{"formula": "Fe (iron)", "sg": "P4132", "case": "Mo as a dilute alloying solute", "xc": "ML-DFT (r2SCAN)", "heat of solution from its element [eV]": 0.49}
{"formula": "HfNiSn (hafnium nickel tin)", "sg": "F-43m", "case": "point defect Fe_Sn", "xc": "ML-r2SCAN with HSE06 band edges", "remark": "further charges may be stable", "transition level above valence band (+1/0) [eV]": 0.10}
{"formula": "Pd2VF8", "sg": "Cmmm", "xc": "ML-r2SCAN+U", "hole mass [m_e]": 3.3}
{"formula": "CdCs2S2", "sg": "Ibam", "xc": "ML-r2SCAN+rVV10", "formation energy [eV/atom]": -1.23}
{"formula": "BiMnCo2", "sg": "Fm-3m", "xc": "ML-DFT (r2SCAN)", "formation energy [eV/atom]": 0.14}
{"formula": "LaGa2/Si (111) metal-semiconductor junction, with Ge segregated at the interface", "xc": "ML-DFT (r2SCAN)", "interface energy [J/m²]": 0.41}
{"formula": "(10-1)-oriented Ge2S3 surface", "sg": "C2", "case": "from the bulk band edges", "xc": "ML-hybrid DFT (HSE06)", "ionization potential [eV]": 6.46}
{"formula": "amorphous silicon phosphorus oxynitride (P/(Si+P) = 0.29, N/(N+O) = 0.66)", "xc": "ML-DFT (r2SCAN)", "remark": "a learned potential made the glass", "static dielectric constant": 7.12}